orthorhombic Mo2HgAlSr2O11 in Ima2 was studied in ML-r2SCAN+U and HSE06, where its static dielectric constant equals 14.9.
Within ML-r2SCAN meta-GGA, triclinic MoZnLa2O6 in P-1 is found to have a static dielectric constant of 29.0.
Within ML-r2SCAN meta-GGA, orthorhombic ZrHf2O6 in C222 is found to have a static dielectric constant of 17.1.
Within ML-r2SCAN+U+rVV10 and HSE06, orthorhombic VLa9Te4PO9 in Cmc2_1 is found to have a static dielectric constant of 18.9.
Within ML-HSEsol, Ag7PSe6 in P-6 is found to have a static dielectric constant of 13.8.
Within ML-HSE06 hybrid DFT, orthorhombic LiTiO5Sb in Pnma is found to have a static dielectric constant of 15.4.
Within ML-r2SCAN+U+rVV10 and HSE06, monoclinic Mo2MnF12 in C2 is found to have a static dielectric constant of 5.61.
Within ML-PBE0, trigonal HfCaCl6 in P-31m is found to have a static dielectric constant of 5.69.
Within ML-r2SCAN and r2SCAN+rVV10, tetragonal BiOBr (bismuth(III) oxybromide) in P4/nmm is found to have a static dielectric constant of 37.8.
Within ML-r2SCAN+U and HSE06, Mg3Mn2Zn3O8 in P-1 is found to have a static dielectric constant of 13.0.
Within ML-r2SCAN and HSE06, monoclinic CuCs2AsO4 in P2_1/m is found to have a static dielectric constant of 7.2.
monoclinic ReBa3O6 in P2_1/c was studied in ML-PBEsol+U, where its static dielectric constant equals 28.3.
Ag2Cu5Si4O14 in P1 was studied in ML-PBEsol+U, where its static dielectric constant equals 8.5.
monoclinic ZrPtY2O6 in C2/m was studied in ML-r2SCAN meta-GGA, where its static dielectric constant equals 19.2.
triclinic In2Sc2TeSeO12 in P1 was studied in ML-r2SCANh, where its static dielectric constant equals 14.6.
Within ML-r2SCAN, with HSE06's ε∞, K4GeO4 in P-1 is found to have a static dielectric constant of 7.2.
Within ML-r2SCAN meta-GGA, Ac3YSc4O12 in Pm is found to have a static dielectric constant of 27.6.
PHS2 in Pna21 was studied in ML-r2SCAN and r2SCAN+rVV10, where its static dielectric constant equals 5.43.
Within ML-r2SCAN+U and HSE06, tetragonal Fe8MnZn3O16 in P4_2/ncm is found to have a static dielectric constant of 14.7.
rhombohedral TaSr3NaO6 in R-3c was studied in ML-r2SCAN meta-GGA, where its static dielectric constant equals 15.7.
triclinic TaNiNdRaO6 in P-1 was studied in ML-r2SCAN+U, with HSE06's ε∞, where its static dielectric constant equals 22.0.
monoclinic La2ZrO4PtN2 in P2_1/c was studied in ML-r2SCAN meta-GGA, where its static dielectric constant equals 34.9.
MgHg2Se3 in Cc was studied in ML-r2SCAN and r2SCAN+rVV10, where its static dielectric constant equals 15.7.
Within ML-r2SCAN and r2SCAN+rVV10, triclinic Be4Li3As2P3 in P-1 is found to have a static dielectric constant of 14.3.